# Values estimated by a neural network for materials that may not exist

At the ML-r2SCAN+U and HSE06 level, Na₄Co₇(PO₄)₆ (Cm) shows an abs(dh) of 0.44 pC/N. At the ML-DFT-r2SCAN level, SrAlGeH (P3m1) shows an abs(dh) of 6.37 pC/N. According to ML-DFT-r2SCAN, SrAl₂(PO₄)₂F₂ (P2₁2₁2₁) has an abs(dh) of 0.16 pC/N. At the ML-r2SCAN+rVV10 and r2SCAN level, Ag₃VSe₄ (P4̄3m) shows an abs(dh) of 0.06 pC/N. At the ML-r2SCAN+rVV10 and r2SCAN level, CuMgAlTe3 (P2221) shows an abs(dh) of 0.05 pC/N. According to ML-DFT-r2SCAN, CaLaGa₃OS₆ (P2₁) has an abs(dh) of 1.25 pC/N. According to ML-r2SCAN+rVV10 and r2SCAN, CdInAlTe₂Se₂ (P1) has an abs(dh) of 0.60 pC/N. According to ML-r2SCAN+U and HSE06, CaZrSi₄O₁₁ (Pna2₁) has an abs(dh) of 1.56 pC/N. According to ML-r2SCAN+rVV10 and r2SCAN, Na2MgP2 (Cmc21) has an abs(dh) of 0.89 pC/N. According to ML-DFT-r2SCAN, magnesium germanium nitride (MgGeN₂) (Pna2₁) has an abs(dh) of 0.45 pC/N. At the ML-r2SCAN+rVV10 and r2SCAN level, Sr₂MgP₂ (Cmc2₁) shows an abs(dh) of 1.58 pC/N. At the ML-r2SCAN+rVV10 and r2SCAN level, BaSr₃B₈S₁₆ (P222) shows an abs(dh) of 0.13 pC/N. At the ML-r2SCAN+rVV10 and r2SCAN level, Te2SO7 (Pmn21) shows an abs(dh) of 21.04 pC/N. According to ML-r2SCAN+rVV10 and r2SCAN, copper germanium telluride (Cu₂GeTe₃) (Cc) has an abs(dh) of 0.91 pC/N. At the ML-DFT-r2SCAN level, RbBaF₄ (P6̄2m) shows an abs(dh) of 0.15 pC/N. At the ML-r2SCAN+rVV10 and r2SCAN level, ZnInGaSe₃S (P1) shows an abs(dh) of 0.43 pC/N. According to ML-r2SCAN+rVV10 and r2SCAN, Cd₂In₂Te₅ (P2₁) has an abs(dh) of 0.74 pC/N. According to ML-r2SCAN+rVV10 and r2SCAN, Sr₂CdP₂ (Cmc2₁) has an abs(dh) of 2.30 pC/N. At the ML-r2SCAN+rVV10 and r2SCAN level, Sr2YMnS5 (Cmc21) shows an abs(dh) of 7.54 pC/N. At the ML-DFT-r2SCAN level, AgCa2InS4 (I-42m) shows an abs(dh) of 0.08 pC/N. At the ML-r2SCAN+rVV10 and r2SCAN level, HfTiO6 (Pm) shows an abs(dh) of 4.77 pC/N. According to ML-DFT-r2SCAN, AlIn₆GaAs₈ (P4̄3m) has an abs(dh) of 0.00 pC/N. According to ML-DFT-r2SCAN, GeAg2Cl8 (R3m) has an abs(dh) of 2.43 pC/N. According to ML-DFT-r2SCAN, HgP2 (Pna21) has an abs(dh) of 1.07 pC/N.